Pd5As(100) surface [C2/m, No. 12] by ML-RPBE -> adsorption energy of OH by RPBE 0.75 eV
Cu2RhLa(110) surface [I4/mmm, No. 139] by ML-RPBE -> adsorption energy of N by RPBE -0.20 eV
AuCuCaSr(106) surface [Amm2, No. 38] by ML-RPBE -> adsorption energy of O by RPBE -1.49 eV
Nb3Sn21Te16Pt(001) surface [Im-3m, No. 229] by ML-RPBE -> adsorption energy of N by RPBE 1.14 eV
Zr4Sb3(211) surface [I-43d, No. 220] by ML-BEEF-vdW, on RPBE's structures -> adsorption energy of N by BEEF-vdW -2.54 eV
Ga2MoTi(110) surface [Amm2, No. 38] by an ML model of the study of adsorption in HSE06+D4 (starting from r2SCAN's structures) -> adsorption energy of H2O by HSE06+D4 -0.80 eV
Ni2PtCa2As3(001) surface [Immm, No. 71] by ML-RPBE -> adsorption energy of CO by RPBE -0.61 eV
Ni4ScB(0001) surface [P6/mmm, No. 191] by ML-r2SCAN meta-GGA -> adsorption energy of H by r2SCAN -0.93 eV
Cs3Au [P63cm], (10-10) surface by ML-RPBE -> adsorption energy of H by RPBE 0.03 eV
Mo6GdSe8(11-20) surface [R-3, No. 148] by ML-RPBE -> adsorption energy of OH by RPBE -0.30 eV
Cd2NF(100) surface [I41/amd, No. 141] by an ML model of the study of adsorption in HSE06 (starting from r2SCAN+rVV10's structures) -> adsorption energy of CO by HSE06 -0.92 eV
YScSn [P4/nmm], (001) surface by ML-RPBE -> adsorption energy of C by RPBE 2.96 eV
Pt2CoHf4(301) surface [I4/mcm, No. 140] by an ML model of the study of adsorption in HSE06+D4 (starting from r2SCAN's structures) -> adsorption energy of O by HSE06+D4 -3.47 eV
Al3ScO6(100) surface [P-1, No. 2] by an ML model of the study of adsorption in HSE06 (starting from r2SCAN's structures) -> adsorption energy of H by HSE06 2.17 eV
Nb2Ti5(111) surface [C2/c, No. 15] by ML-BEEF-vdW, on RPBE's structures -> adsorption energy of H by BEEF-vdW -0.95 eV
YP [Cmcm], (010) surface by ML-RPBE -> adsorption energy of H by RPBE 0.31 eV